cubic Sc16NiSb4Rh3 [F-43m, #216]
functional: ML-r²SCAN
plasma frequency: 1.01 eV

orthorhombic Ni5ScP2 [Immm, #71]
functional: ML-r²SCAN
plasma frequency: 3.31 eV

Sr2RuRh [Cmcm]
functional: ML-r²SCAN
plasma frequency: 3.12 eV

triclinic Li2EuAl4Ru2Au5 [P1, #1]
functional: ML-r²SCAN
plasma frequency: 3.09 eV